ML estimates for real and hypothetical materials (not simulated directly)

Within ML-r2SCAN meta-GGA, LaMgSn2Zn2 (#164) is found to have a reflectance at 650 nm of 59 %.

Within ML-r2SCAN meta-GGA, YNi4Sb (#65) is found to have a reflectance at 650 nm of 61 %.